Neural-network predictions for materials that may not exist (not calculations).

formula, symmetry, theory, result
BaCoTaO5, No. 15, ML-r2SCAN+U, effective mass of holes 4.5 m_e
LiBiMnO4, No. 14, "ML-r2SCAN, without spin-orbit coupling, averaged at 300 K, over all directions", avg. mh* 2.30 m_e